compound & symmetry & case & functional & γ_surf [J/m^2] \\
\hline
ruthenium silicide RuSi & Pnma & (1 0 1) face & ML-r2SCAN & 2.13 \\
Zr2TaAl10VNi & P-1 & (301) surface & ML-r2SCAN & 1.72 \\